Surrogate-model predictions for possibly hypothetical materials.

Be3In on amorphous ZrO2 by ML-r²SCAN (remark: a learned potential made the glass; this method failed a lab check) => gate electrode EWF 3.65 eV
Pm-3m NdB6(111) on Pbam PbZrO3(001) by ML-r²SCAN+rVV10 with HSE06 band edges (remark: this method failed a lab check; 4f levels left out) => ΦBn 0.55 eV
Ga₄As₃P(010) [Pmn2₁] by ML-r²SCAN => VBM depth below vacuum 5.13 eV
Ag₃AsS₄ [Pmn2₁], interstitial N by an ML model of the study of a defect (r²SCAN, against HSE06's band edges) (remark: further charges may be stable) => energy of formation of the defect with the Fermi energy at the gap centre, in the growth limit that favours it 3.16 eV
Fm-3m Al(110) on P-3m1 Ge2Sb2Te5(0001) by ML-r²SCAN+rVV10 with HSE06 band edges (remark: this method failed a lab check) => ΦBn -0.05 eV
film of hexagonal NbSi₂(0001) on tetragonal MnPd(101) by ML-r²SCAN+rVV10 (remark: this method failed a lab check) => ideal work of separation (W_sep) 3.52 J/m^2
Ta₁₅Zn₃₂BiO₇₂(11-21) [P3] by ML-r²SCAN => surface energy γ 1.18 J/m^2
GaCd₂LiSe₄ [Pmn2₁] by ML-r²SCAN => ΔHf -0.90 eV/atom